Estimated by a model fitted to DFT

At the surrogate DFT-HSE06 level, a complex of interstitial vanadium and gallium replacing zirconium in monoclinic zirconia (remark: shallow levels aren't counted) shows a (+1/0) thermodynamic transition level above the valence band edge of 3.45 eV.
According to ML-estimated DFT-HSE06, a complex of zirconium replacing silicon and a silicon-on-oxygen antisite (ZrSi–SiO) in α-quartz silica (remark: shallow levels aren't counted) has a (+1/0) thermodynamic transition level above the valence band edge of 3.58 eV.
At the estimated DFT-HSE06 level, a complex of tungsten replacing gallium and strontium replacing gallium (WGa–SrGa) in monoclinic InGaZnO4 (IGZO) in No. 10 (alloy in an ordered configuration) (remark: shallow levels aren't counted) shows a (+1/0) thermodynamic transition level above the valence band edge of 2.95 eV.
According to ML-DFT-HSE06, a complex of interstitial chlorine and a nitrogen-site vacancy (Cl_i–V_N) in wurtzite aluminum nitride (remark: shallow levels aren't counted) has a (+2/+1) thermodynamic transition level above the valence band edge of 2.2 eV.
At the ML-estimated DFT-HSE06 level, a complex of interstitial nitrogen and nitrogen replacing oxygen (N_i–N_O) in baddeleyite-type hafnium oxide (remark: shallow levels aren't counted) shows a (+1/0) thermodynamic transition level above the valence band edge of 2.42 eV.
At the ML-estimated DFT-HSE06 level, a complex of interstitial manganese and silver replacing gallium (Mn_i–Ag_Ga) in 3C-gallium phosphide (remark: shallow levels aren't counted) shows a (-1/-2) thermodynamic transition level above the valence band edge of 2.11 eV.
According to estimated DFT-HSE06, a complex of interstitial sodium and carbon replacing aluminum (Na_i–C_Al) in theta-alumina (remark: shallow levels aren't counted) has a (+2/0) thermodynamic transition level above the valence band edge of 3.99 eV.
At the surrogate DFT-HSE06 level, a complex of a substitutional potassium atom and a substitutional boron atom (KC–BC) in cubic diamond (carbon) (remark: shallow levels aren't counted) shows a (+2/+1) thermodynamic transition level above the valence band edge of 0.68 eV.
At the estimated DFT-HSE06 level, a complex of sulfur replacing oxygen and arsenic replacing oxygen (SO–AsO) in monoclinic gallium oxide (remark: shallow levels aren't counted) shows a (+5/+3) thermodynamic transition level above the valence band edge of 1.05 eV.
At the estimated DFT-HSE06 level, a complex of zinc replacing tin and calcium replacing tin (ZnSn–CaSn) in rutile tin dioxide in No. 136 (remark: shallow levels aren't counted) shows a (-3/-4) thermodynamic transition level above the valence band edge of 2.61 eV.
At the ML-estimated DFT-HSE06 level, a complex of tungsten replacing gallium and silicon replacing gallium (WGa–SiGa) in ZB gallium arsenide (remark: shallow levels aren't counted) shows a (+2/+1) thermodynamic transition level above the valence band edge of 0.75 eV.
At the ML-predicted DFT-HSE06 level, a complex of interstitial nitrogen and boron replacing carbon (N_i–B_C) in 4H-silicon carbide (remark: shallow levels aren't counted) shows a (+2/+1) thermodynamic transition level above the valence band edge of 0.99 eV.
According to ML-estimated DFT-HSE06, a complex of sodium replacing silicon and boron replacing silicon (NaSi–BSi) in beta-silicon nitride in No. 176 (remark: shallow levels aren't counted) has a (-1/-2) thermodynamic transition level above the valence band edge of 1.79 eV.
According to ML-predicted DFT-HSE06, Ag on Ga's site next to a vacancy of Ga in wurtzite GaN in P63mc (remark: shallow levels aren't counted) has a (+1/0) thermodynamic transition level above the valence band edge of 0.89 eV.
According to ML-predicted DFT-HSE06, a complex of gallium replacing zirconium and calcium replacing zirconium (GaZr–CaZr) in monoclinic HfZrO4 (HZO) in No. 7 (alloy in an ordered configuration) (remark: shallow levels aren't counted) has a (+1/0) thermodynamic transition level above the valence band edge of 0.73 eV.
According to ML-DFT-HSE06, Pt on Si's site next to interstitial Ni in diamond cubic Si in Fd-3m (remark: shallow levels aren't counted) has a (0/-1) thermodynamic transition level above the valence band edge of 0.82 eV.